Surrogate-model predictions

Crystal, Space group, System, Theory, Association energy for V_C′ + vanadium_i^{•} -> (V_C–vanadium_i)^{×} (positive = bound) [eV]
C, Fd-3m, "vacancy of C next to interstitial vanadium (V, which isn't a vacancy)", estimated HSE06, 7.56